Properties predicted by machine learning for materials that may not exist.

[ML-r²SCAN+rVV10] Zr0.75Y0.19Nb0.06O1.94 glass (remark: a learned potential made the glass): energy of formation from the elements = -3.67 eV atom⁻¹